CuVF6 (No. 139) / ML-hybrid DFT (HSE06) / electronic permittivity: 2.51
Tl2FeCuBr6 (No. 38) / ML-r2SCAN+U+rVV10 and HSE06 / electronic permittivity: 5.02
MgNiO2 (No. 129) / ML-DFT (r2SCAN) / electronic permittivity by r2SCAN: 4.25
ThSiS4 (No. 14) / ML-DFT (r2SCAN) / electronic permittivity: 6.41
HfCr2O8 (R3) / ML-hybrid DFT (HSE06) / electronic permittivity: 3.69
In2TeO4 (I4/m) / ML-DFT (r2SCAN) / electronic permittivity by r2SCAN: 5.03
BaCdPF (No. 129) / ML-DFT (r2SCAN) / electronic permittivity: 6.41
LaAu2O4 (No. 15) / ML-hybrid DFT (HSE06) / electronic permittivity: 6.11
LiGe2HO3 (No. 71) / ML-r2SCAN+U and HSE06 / electronic permittivity: 3.70
silver antimony disulfide (No. 227) / ML-hybrid DFT (HSE06) / electronic permittivity: 13.6
Sr4Nb2O9 (P63/m) / ML-DFT (r2SCAN) / electronic permittivity by r2SCAN: 3.56
InTa3N6 (No. 33) / ML-DFT (r2SCAN) / electronic permittivity by r2SCAN: 10.5
BaS2F10 (No. 15) / ML-r2SCAN and r2SCAN+rVV10 / electronic permittivity: 2.32
Cd3WO5Cl2 (No. 63) / ML-hybrid DFT (HSE06) / electronic permittivity: 3.54
calcium metaborate-I / ML-DFT (r2SCAN) / electronic permittivity by r2SCAN: 2.71
BaNb2O6 (P63/mcm) / ML-DFT (r2SCAN) / electronic permittivity by r2SCAN: 3.96
YInSe2 (No. 166) / ML-DFT (r2SCAN) / electronic permittivity by r2SCAN: 8.3
Si3N4 (P31c) / ML-hybrid DFT (HSE06) / electronic permittivity: 3.92
Te4H6O6Be (P1) / ML-hybrid DFT (HSE06) / electronic permittivity: 3.91
YScO3 (Ibca) / ML-DFT (r2SCAN) / electronic permittivity: 3.97
RaCd2V2O8 (I41/acd) / ML-r2SCAN+U and HSE06 / electronic permittivity: 3.90
bismuth iron molybdate (No. 15) / ML-r2SCAN+U and HSE06 / electronic permittivity: 5.14
Tl4SeS3 (Pm) / ML-r2SCAN and r2SCAN+rVV10 / electronic permittivity: 9.8
CaGa2O4 (Fd-3m) / ML-DFT (r2SCAN) / electronic permittivity: 3.65
Ac5Co2O12 (No. 1) / ML-r2SCAN+U and HSE06 / electronic permittivity: 5.32
Sc2HfO5 (No. 57) / ML-hybrid DFT (HSE06) / electronic permittivity: 3.96
Ca2ScSbO6 (No. 146) / ML-DFT (r2SCAN) / electronic permittivity: 3.79
HgTi(AsO4)2 (No. 12) / ML-HSE06, on the structure from r2SCAN / electronic permittivity in HSE06: 3.58
Ba3Ga4Te9 (P-1) / ML-hybrid DFT (HSE06) / electronic permittivity: 7.13
Nb4MoO13 (No. 6) / ML-DFT (r2SCAN) / electronic permittivity by r2SCAN: 4.98
ScSbO4 (I41md) / ML-DFT (r2SCAN) / electronic permittivity by r2SCAN: 4.22
Li2CaSiS4 (No. 121) / ML-DFT (r2SCAN) / electronic permittivity: 4.58